Neural-network predictions for real and hypothetical materials (not first-principles results).

Q: What does ML-r2SCAN+rVV10 with HSE06 band edges give for K_Ba in BaAu2SnS4 (C2221, #20) (remark: further charges may be stable)?
A: The ε(-/0) − Ev is 0.01 eV.